Machine-learning estimates, not calculations

Task: estimate the ML-predicted r2SCAN+rVV10 result for a tetragonal Nb4O5(100)/hexagonal NbB2(0001) junction.
Answer: work per unit area to separate the interface into two free surfaces 3.84 J/m²

Q: What does ML-predicted r2SCAN+rVV10 give for a cubic ZrIr3(100)/orthorhombic Bi2SiO5(100) junction (remark: this method failed a lab check: work of separation)?
A: The work per unit area to separate the interface into two free surfaces is 3.13 J/m².

Task: estimate the ML-predicted r2SCAN+rVV10 result for a hexagonal Pt2B(0001)/orthorhombic GeSe(100) junction (remark: this method failed a lab check: work of separation).
Answer: work per unit area to separate the interface into two free surfaces 1.57 J/m²